Surrogate-model predictions

formula  method  remark  ideal work of separation [J m⁻²]
film of silicon carbide (100) (F-43m) on SnF3(100)  ML-predicted r2SCAN+rVV10  -  3.39
film of VTc(111) on orthorhombic bismuth vanadate (010)  ML-predicted r2SCAN+rVV10  this method failed a lab check: work of separation  2.26
film of AgScSe2(10-10) on Ca3SiO(110)  ML-predicted r2SCAN+rVV10  -  1.31
film of YGe(001) on Sr2Ru3O10(100)  ML-predicted r2SCAN+rVV10  -  2.9